Surrogate-model predictions

ML-estimated r²SCAN+rVV10 predicts that orthorhombic strontium carbonate (001) on a monoclinic Sb₂AsS₂(201̄) substrate has an interfacial work of separation of 0.4 J/m^2. ML-estimated r²SCAN+rVV10 predicts that P-3m1 ZrTe2(0001) on R-3m Bi(0001) has an interfacial work of separation of 0.4 J/m^2. ML-estimated r²SCAN+rVV10 gives hexagonal magnesium diboride (101̄0) on an orthorhombic Pd₂B(101) substrate an interfacial work of separation of 3.1 J/m^2. ML-estimated r²SCAN+rVV10 gives CrB-type tantalum monoboride (001) on a B2 TmTl(111) substrate an interfacial work of separation of 3 J/m^2. ML-estimated r²SCAN+rVV10 predicts that hexagonal copper(II) sulfide (0001) on a cubic rubidium hexachloroplumbate (111) substrate (remark: this method failed a lab check: work of separation) has an interfacial work of separation of 0.9 J/m^2. ML-estimated r²SCAN+rVV10 gives cubic lanthanum(100) on a face-centered cubic thorium(111) substrate an interfacial work of separation of 2 J/m^2. ML-estimated r²SCAN+rVV10 predicts that cubic titanium nitride (100) on a cubic LaRu₂(110) substrate has an interfacial work of separation of 2.8 J/m^2. ML-estimated r²SCAN+rVV10 predicts that orthorhombic CaTi₂O₄(021) on a fcc copper(100) substrate has an interfacial work of separation of 2.6 J/m^2. ML-estimated r²SCAN+rVV10 predicts that cubic titanium carbide (100) on a hexagonal niobium nitride (101̄2) substrate has an interfacial work of separation of 3.9 J/m^2. ML-estimated r²SCAN+rVV10 predicts that cubic potassium selenide (110) on a cubic antiperovskite K₃OI(110) substrate has an interfacial work of separation of 0.3 J/m^2. ML-estimated r²SCAN+rVV10 gives hexagonal niobium diboride (0001) on a tetragonal magnesium fluoride (101) substrate (remark: this method failed a lab check: work of separation) an interfacial work of separation of 1.1 J/m^2. ML-estimated r²SCAN+rVV10 gives B2 thallium chloride (110) on an orthorhombic SrCaGe(001) substrate an interfacial work of separation of 1.1 J/m^2. ML-estimated r²SCAN+rVV10 gives orthorhombic platinum silicide (011) on a tetragonal Nb₂₁S₈(100) substrate an interfacial work of separation of 3.1 J/m^2. ML-estimated r²SCAN+rVV10 predicts that orthorhombic platinum silicide (100) on a hexagonal hafnium(101̄1) substrate has an interfacial work of separation of 4.2 J/m^2. ML-estimated r²SCAN+rVV10 predicts that R-3m Ca2Pt3O8(0001) on R-3m RbLaO2(0001) has an interfacial work of separation of 1 J/m^2. ML-estimated r²SCAN+rVV10 gives Na(110) on Mo-ended Mo2B(001) (CuAl2 structure) (remark: this method has passed no lab check, and failed one on pairs that react) an interfacial work of separation of 1.4 J/m^2. ML-estimated r²SCAN+rVV10 predicts that hexagonal close-packed lutetium(101̄0) on an α-SrBr₂(110) substrate (remark: this method failed a lab check: work of separation) has an interfacial work of separation of 0.8 J/m^2. ML-estimated r²SCAN+rVV10 gives Mn5Si3-type Y₅Si₃(0001) on an anti-ThCr2Si2-type La₂BiO₂(101) substrate an interfacial work of separation of 2.1 J/m^2. ML-estimated r²SCAN+rVV10 gives MAX-phase Zr₂InN(101̄0) on a tetragonal tantalum arsenide (001) substrate an interfacial work of separation of 2.1 J/m^2. ML-estimated r²SCAN+rVV10 predicts that face-centered cubic palladium(111) on a hexagonal Pd₂Ge(101̄0) substrate has an interfacial work of separation of 3.3 J/m^2. ML-estimated r²SCAN+rVV10 predicts that cubic HfRu(100) on a monoclinic Co₂Al₉(101) substrate has an interfacial work of separation of 5 J/m^2. ML-estimated r²SCAN+rVV10 gives rhombohedral titanium(III) oxide (0001) on a gallium selenide (0001) (P6₃/mmc) substrate (remark: this method failed a lab check: work of separation) an interfacial work of separation of 0.8 J/m^2. ML-estimated r²SCAN+rVV10 gives half-Heusler YNiSb(110) on an orthorhombic La₃TaO₇(001) substrate an interfacial work of separation of 1.5 J/m^2. ML-estimated r²SCAN+rVV10 gives P63/mmc Ti2GaC(0001) on I4/mcm Ta2Si(101) an interfacial work of separation of 4.1 J/m^2. ML-estimated r²SCAN+rVV10 predicts that rhombohedral double perovskite Ba₂BiSbO₆(0001) on a tetragonal copper aluminum disulfide (101) substrate has an interfacial work of separation of 0.6 J/m^2. ML-estimated r²SCAN+rVV10 gives body-centered tetragonal protactinium(101) on a full-Heusler Co₂FeAl(111) substrate an interfacial work of separation of 5.8 J/m^2. ML-estimated r²SCAN+rVV10 gives orthorhombic Ir₂Si(100) on a tetragonal Sr₃Ti₂O₇(001) substrate (remark: this method failed a lab check: work of separation) an interfacial work of separation of 1.7 J/m^2. ML-estimated r²SCAN+rVV10 predicts that R-3m CaCN2(01-12) on I4/mmm Sr4P2O(001) has an interfacial work of separation of 0.6 J/m^2. ML-estimated r²SCAN+rVV10 gives R-3m LaCuO2(11-20) on F-43m AlAs(110) an interfacial work of separation of 1.1 J/m^2. ML-estimated r²SCAN+rVV10 gives trigonal Sb₂Te(0001) on a bct indium(001) substrate an interfacial work of separation of 0.5 J/m^2. ML-estimated r²SCAN+rVV10 gives cubic zirconium dodecaboride (100) on a L12 NbRh₃(100) substrate an interfacial work of separation of 5.2 J/m^2. ML-estimated r²SCAN+rVV10 predicts that Pnma Cr3C(011) on Fm-3m ScB12(100) has an interfacial work of separation of 5.4 J/m^2.